Output of a DFT surrogate for materials that may not exist

In (101) on a Ta-terminated Ta₂N (10−11) substrate by ML-r2SCAN+rVV10 (remark: this method failed a lab check) -> W_sep 3.1 J m-2
Cu (001) on a B-terminated HfB₂ (0001) substrate by ML-r2SCAN+rVV10 (remark: this method failed a lab check) -> W_sep 4.2 J m-2
Nb (110) on a Sc-terminated ScB₂ (0001) substrate by ML-r2SCAN+rVV10 (remark: this method failed a lab check) -> W_sep 3.5 J m-2
Sn (100) on a Ta-terminated Ta₂N (0001) substrate by ML-r2SCAN+rVV10 (remark: this method failed a lab check) -> W_sep 3.4 J m-2
RuAl (110) on a LiF (110) substrate by ML-r2SCAN+rVV10 (remark: this method failed a lab check) -> W_sep 0.6 J m-2
CuZn (110) on a MoB (112) substrate by ML-r2SCAN+rVV10 (remark: this method failed a lab check) -> W_sep 3.3 J m-2
Rh (111) on a TiSi-terminated Ti₅Si₃ (10−11) substrate by ML-r2SCAN+rVV10 (remark: this method failed a lab check) -> W_sep 5.0 J m-2
Zn (0001) on a KCl (110) substrate by ML-r2SCAN+rVV10 (remark: this method failed a lab check) -> W_sep 0.3 J m-2
W(110) on La2O3(0001) (A-type sesquioxide structure) by ML-r2SCAN+rVV10 (remark: this method failed a lab check) -> W_sep 1.6 J m-2
Cr (110) on a MoSi₂ (101) substrate by ML-r2SCAN+rVV10 (remark: this method failed a lab check) -> W_sep 4.2 J m-2
CuZn (110) on a Mg-terminated KMgF₃ (001) substrate by ML-r2SCAN+rVV10 (remark: this method failed a lab check) -> W_sep 0.4 J m-2
Li (110) on a Ta-terminated tungsten carbide-structured TaN (10−12) substrate by ML-r2SCAN+rVV10 (remark: this method failed a lab check) -> W_sep 2.3 J m-2
Sb(0001) on O-ended PtCoO2(0001) (delafossite structure) by ML-r2SCAN+rVV10 (remark: this method failed a lab check) -> W_sep 1.6 J m-2
Ga(010) on TaSi2(0001) (C40 structure) by ML-r2SCAN+rVV10 (remark: this method failed a lab check) -> W_sep 2.5 J m-2
K (110) on a BaWO₄ (001) substrate by ML-r2SCAN+rVV10 (remark: this method failed a lab check) -> W_sep 0.3 J m-2
Ir (111) on a TiC (001) substrate by ML-r2SCAN+rVV10 (remark: this method failed a lab check) -> W_sep 3.6 J m-2